Properties predicted by machine learning for known or invented materials (not first-principles results).

Crystal; Symmetry; System; Theory; Work function φ [eV]
Mn4ScSi2; P42/mnm; (110) facet; ML-r²SCAN; 3.8
Hf2Ga; P63/mmc; (0001) facet; ML-r2SCAN+rVV10; 3.9
Lu2Mo2Si; P4/mbm; (221) surface; ML-r²SCAN; 3.6
Ta3WNb4; P4/mmm; (100) facet; ML-r²SCAN; 3.7
FeLaGe; P4/nmm; (001) facet; ML-r²SCAN; 2.1
AlTbN; P42/mmc; (001) facet; ML-GGA-PBEsol; 2.9
RhY4Te; Pnma; (101) facet; ML-r²SCAN; 3.1
Hf3Se4Sb2; P-1; (101) facet; ML-r2SCAN+rVV10; 4.5